Machine-learning estimates, not calculations

[ML-estimated r2SCAN+rVV10] Ni₃C (011̄2) (R3̄c) on top of MgAl₂Se₄ (0001) (R3̄m) (remark: this method failed a lab check: work of separation): work of separation = 1 J/m²
[ML-estimated r2SCAN+rVV10] Ti₈C₅ (011̄5) (R3̄m) on top of Na (110) (Im3̄m): work of separation = 1.1 J/m²